Estimated by a model fitted to DFT

monoclinic HfO2 [P21/c], Sc at a Hf site beside a N atom occupying an O site by ML-HSE06 (remark: shallow levels aren't counted) -> transition level for +3/+2 relative to the VBM 1.5 eV
zinc-blende ZnS, Ag on Zn's site next to Ca on Zn's site by ML-predicted HSE06 -> binding energy (positive if they attract) (Fermi level at mid-gap) 0.04 eV
ZB InP, Be_In substitution beside boron substituting for indium by ML-HSE06 -> defect-pair binding energy for B_In(0) + Be_In(-1) → B_In–Be_In(-1) -0.16 eV
Hf0.5Zr0.5O2 in hafnia's polar orthorhombic form, with Hf and Zr in alternate (001) planes, Re_Zr-Be_i pair by surrogate HSE06 -> fixed-charge binding energy for Re_Zr(0) + Be_i(+2) → Re_Zr–Be_i(+2) 0.36 eV
Sc2O3, Hf(Sc) diffusing via V(Sc) [-2], bixbyite by estimated r2SCAN -> migration barrier 3.16 eV
h-BN, single In atom replacing B as a nearest neighbour of the O-on-N substitution by estimated HSE06 -> binding energy for In_B(-1) + O_N(0) → In_B–O_N(-1) 4.32 eV
TiN [Fm-3m], W_N–V_N complex, rock-salt by ML-r2SCAN -> migration barrier 3.87 eV
diamond (C), complex of Ge at a site normally held by C and a single Fe interstitial at nearest-neighbour separation by ML-HSE06 -> energy lowering upon pairing, Ge_C(0) + Fe_i(0) → Ge_C–Fe_i(0) 0.32 eV
HfSiO4 [I41/amd], Mo on Si's site next to Zn on Si's site by ML-HSE06 -> binding energy in the neutral charge state 5.4 eV
4H-SiC, V_C-Cr_i pair by ML-predicted HSE06 (remark: shallow levels aren't counted) -> transition level above valence band (+3/+2) 0.23 eV
bulk 2H-WS2, nearest-neighbor pair of substitutional Ba on the W sublattice and As in place of one W atom by ML-predicted HSE06 -> binding energy with pair and constituents neutral 0.88 eV
InGaZnO4 [P2/m], first-neighbour pair formed by Y on the In sublattice and Cd at a site normally held by Zn, an ordered alloy by surrogate HSE06 (remark: shallow levels aren't counted) -> (+1/0) level measured from the valence band maximum 0.23 eV
litharge-type SnO, Ga-on-Sn substitution adjacent to substitutional P on the Sn site by ML-HSE06 -> binding energy of the pair in charge state +1 0.24 eV
CuAu-I ordered InGaAs2 [P-4m2], Cl at an As site beside B substituting for In, an ordered alloy by ML-predicted HSE06 -> binding energy for all-neutral constituents 0.32 eV
wurtzite AlN, P_N-N_i complex by ML-HSE06 -> neutral complex dissociation energy 0.72 eV
elemental silicon-I, defect pair of the O interstitial and the vanadium interstitial by ML-HSE06 -> binding energy (positive if they attract) (between neutral defects) 0.66 eV